Machine-learning estimates, not calculations

{"formula": "monoclinic hafnium oxide", "sg": "P2₁/c", "case": "Fe_Hf–Oᵢ pair", "xc": "surrogate HSE", "remark": "shallow levels aren't counted", "transition level below conduction band (-3/-4) [eV]": 1.87}